compound  symmetry  case  theory  remark  result
Cd2ZnBe7Te10  P-4m2, No. 115  -  ML-r2SCAN+rVV10  -  E_f -0.46 eV per atom
crystalline Ni3HfN4 on amorphous Al2O3  -  -  ML-r2SCAN  a learned potential made the glass  unrelaxed work of separation 1.52 J/m2
Ir3InB  R-3m, No. 166  -  ML-r2SCAN  -  αV/3 at 300 K 8.0 ×10⁻⁶ K⁻¹
Pd9Au7Sb8  Fm-3m, No. 225  neutral antimony monovacancy (V_Sb), Sb-rich chemical potentials  ML-r2SCAN  -  ΔEf 1.40 eV
KV2GeSO9  P-1, No. 2  -  ML-HSE06  -  estimated bandgap energy 2.91 eV
Ag  P63/mmc, No. 194  dilute Si impurity  ML-r2SCAN  -  ΔH_sol (elemental solute reference) 0.79 eV
Sr2TaN3  C2/c  W on Ta's site  ML-DD-RSH-CAM  further charges may be stable  E(+/0) - E_VBM 3.05 eV
amorphous Zr0.6Pr0.4O1.8/GaN interface  -  -  ML-r2SCAN with hybrid band edges  a learned potential made the glass; this method failed a lab check; 4f levels left out  conduction-edge offset (Zr0.6Pr0.4O1.8 relative to GaN) 1.53 eV